Ba3Ga2O6 in I4/mmm, no. 139; ML-HSE06; static dielectric constant: 17.8
Zr3Au–BP(001) interface; ML-r²SCAN; interface energy: 0.34 J/m²
MgGe3N4 in P212121; ML-r²SCAN; shear modulus: 82 GPa
Y3Al3Si in Imm2, no. 44; ML-r²SCAN; mean linear thermal expansion at 300 K: 10.4 ppm/K
Sr2CeTi2O7 in I4/mmm, no. 139; ML-r2SCAN+U (remark: without LO-TO splitting); highest zone-center phonon frequency: 680 cm-1
VNi3 in Pm-3m, no. 221; ML-r²SCAN (remark: without LO-TO splitting); highest zone-center phonon frequency: 255 cm-1
TaRuPbS in P1, no. 1; ML-r²SCAN; plasma frequency: 2.26 eV
ordered Ac2Se1.5S1.5 in Pmc2_1, no. 26, S_Se + Se_S antisite pair, charge: 0; ML-r2SCAN+rVV10; energy to exchange two nearby atoms: 0.00 eV
ordered Sr0.5Ca0.5AgP in P-3m1, no. 164; ML-r²SCAN; static dielectric constant: 26.1
MgCr2Se4 in Fd-3m; ML-HSEsol; predicted band gap: 1.66 eV
Hf7Zn4Fe3Ni6 in Pm, no. 6; ML-r²SCAN; predicted band gap: 0.00 eV
Pnma GeSe(100) on F-43m GaAs(110); ML-r2SCAN+rVV10 (remark: this method failed a lab check); work of separation: 0.36 J/m²
Rb2Pb(OH)6(0001) surface in R-3, no. 148, from the bulk band edges; ML-HSE06; ionization energy: 6.08 eV
Cs6Se3Br8Cl4 in P2_1/c, no. 14; ML-r2SCAN+rVV10; mean electron effective mass: 4.5 m_e
Fm-3m PbSe(100) on P21/c TlAsS2(001); ML-r2SCAN+rVV10 (remark: this method failed a lab check); work of separation: 0.40 J/m²
TiNb4Sn in Cmmm, no. 65; ML-r²SCAN; shear modulus: 54 GPa
ordered Cd0.5Zn0.5Te in P-4m2, no. 115, H_i defect, Δμ at the growth limit of lowest defect ΔHf; ML-r2SCAN+rVV10 with HSE06 band edges (remark: further charges may be stable); formation energy with Fermi level in mid gap: 2.06 eV
K4Sr3Sb4C3O9F16 in C2/m, no. 12; ML-r²SCAN; static dielectric constant: 9.5
HfSc12Ta2V6Cr3N24 in Pmc2_1, no. 26; ML-r²SCAN; formation energy: -1.71 eV/atom
CuAlP2S6 in P2_1, no. 4; ML-HSE06; predicted band gap: 3.18 eV
Sr4La11Y3N11O7 in Cmcm, no. 63; ML-r2SCAN+rVV10; bulk modulus: 120 GPa
P in the Cu matrix (T = 650 K); ML-r²SCAN; free energy of segregation to grain boundaries: -0.85 eV
Ba2Sr2Cu5Ag5(130) surface in Ibam, no. 72; ML-r²SCAN; work function: 2.81 eV
LaZn18Co2Au in I-43m; ML-r²SCAN; phonon-limited resistivity at 300 K: 39.3 μΩ cm
Ge/In0.625Ga0.375As0.9375Sb0.0625 heterostructure on a (001) InP substrate; ML-HSE06+SOC (remark: this method failed a lab check); electron barrier from the first layer into the second: -0.21 eV
rubidium dysprosium sulfate in Pnna, no. 52; ML-r²SCAN; static dielectric constant: 7.1
K3LiMgP14 in P1, no. 1; ML-r2SCAN+rVV10 (remark: without LO-TO splitting); highest zone-center phonon frequency: 505 cm-1
a-Ge31As23Te46 (at.%); ML-r2SCAN with HSE06's shift (remark: a learned potential made the glass; this method failed a lab check); predicted Tauc gap: 0.54 eV
YGa2(10-11) on a Si(111) substrate, coincidence cell 3; ML-r2SCAN+rVV10 with HSE06 band edges (remark: this method failed a lab check); electron barrier: 0.46 eV
ordered Sr0.5Ba0.5AgF3 in P2_1/c, no. 14; ML-r²SCAN; hole mass: 5.7 m_e
Ce(001) on Mg-terminated cubic perovskite-structured KMgF3(001); ML-r2SCAN+rVV10 with HSE06 band edges; electron barrier: 2.60 eV
monolayer MoSi2N4 on Ni(111); ML-r2SCAN+rVV10 with HSE06 band edges (remark: this method failed a lab check); electron barrier: 0.23 eV